Properties predicted by machine learning for possibly hypothetical materials (not first-principles results):

ML-DFT (r2SCAN) gives tetragonal Mg2SrAsP (I4mm) a hole effective mass along c of 0.34 m_0.
ML-DFT (r2SCAN) predicts that Sr4MgSi2N6 (R-3m) has a hole effective mass along c of 1.70 m_0.
ML-r2SCAN+rVV10 predicts that Rb2PuO3 (Cmc21) has a hole effective mass along c of 4.7 m_0.
ML-DFT (r2SCAN) gives trigonal TlSr3AcP3O12F (P-3) a hole effective mass along c of 3.8 m_0.
ML-r2SCAN+rVV10 predicts that trigonal CsSr14Ge7P27Pb3 (P-3) has a hole effective mass along c of 1.53 m_0.
ML-r2SCAN+rVV10 predicts that orthorhombic GaTeAs (Imm2) has a hole effective mass along c of 0.93 m_0.
ML-r2SCAN+rVV10 gives orthorhombic VTl3S4 (Pnma) a hole effective mass along c of 2.25 m_0.
ML-r2SCAN+rVV10 gives monoclinic TcRb2Br4H2 (C2/m) a hole effective mass along c of 3.1 m_0.